These calculated values have been blurred a little, so none is exact.

The E$_{c}$ − ε(2-/0) that approximate HSE06 assigns to a complex of an O atom occupying a N lattice site and a H interstitial in β-Si$_{3}$N$_{4}$ (remark: the host may rearrange around O_N–H_i(0)) is about 0.49 eV.
The table lists the approximate r2SCAN segregation energy from bulk Si$_{0.75}$Ge$_{0.25}$ for interstitial Br at the Si$_{0.75}$Ge$_{0.25}$/Si(110) interface (1.19×10¹⁴ per cm²) (remark: another sort of site lies lower; the alloy is an ordered stand-in) as about -0.01 eV.
The approximate r2SCAN value of the pairing energy (Mg$_{Ga}$ (q = -1) + Mn$_{Ga}$ (q = 0) → (Mg$_{Ga}$-Mn$_{Ga}$) (q = -1), energy released on pairing) for a complex of a Mg atom occupying a Ga lattice site and a Mn atom occupying a Ga lattice site in Ga1 N1 is 0.2 eV.
Modelling a complex of a substitutional Mg impurity and a substitutional O impurity in C (Fd$\bar{3}$m) with approximate HSE06, one finds that the pairing energy (Fermi energy at mid-gap, energy released on pairing) is 5.3 eV.
If approximate HSE06+SOC is used for the AlSb$_{0.875}$P$_{0.125}$/GaSb heterojunction on InAs(001), the resulting conduction band step from AlP$_{0.125}$Sb$_{0.875}$ to GaSb is about -0.16 eV.
With the approximate HSE06 functional, the highest transition state energy for dopant hopping for Si-vacancy-assisted migration of Si-site S in 3C-SiC (F$\bar{4}$3m, q=0, unpaired electrons: 2) works out to about 0.84 eV.
The entry for the Ta host with Bi solute at T = 700 K records the approximate r2SCAN free energy change per solute atom on segregation from the bulk to grain boundaries as -0.52 eV.
The ε(-/+) − E$_{v}$ that approximate PBE0 assigns to a H interstitial in α-quartz GeO$_{2}$ (P3$_{1}$21) (remark: the host may rearrange around H_i(-1)) is 4.68 eV.
The approximate r2SCAN per-defect segregation energy for the molybdenum Σ11(113) boundary hosting carbon in interstitial void no. 2 is about -1.9 eV.
The approximate r2SCAN number for the pairing energy (Mo$_{W}$ (q = 0) + H$_{i}$ (q = -1) → (Mo$_{W}$-H$_{i}$) (q = -1), energy released on pairing) of a complex of a Mo atom occupying a W lattice site and a H interstitial in 2H-WS$_{2}$ is -0.2 eV.
Approximate r²SCAN (Ansatz, on VASP's structure) | substitutional C on Si site 1 (2 Ge and 2 Si neighbors) in layer 2 of the a-Ti$_{0.50}$(Si,Ge)0.50/Si$_{0.5}$Ge$_{0.5}$ interface (sample 17) | segregation energy relative to the bulk | about -0.3 eV
The 3D migration barrier obtained with approximate HSE06 for Ca-vacancy-assisted migration of Ca-site Zn in fluorite-type CaF$_{2}$ (Fm$\bar{3}$m, q=-2) is 1.68 eV.
For the SiGe (110)/PdIn interface (remark: this method failed its lab check), approximate r²SCAN with HSE06 band edges gives the φ$_{Bn}$ as about 1.0 eV.
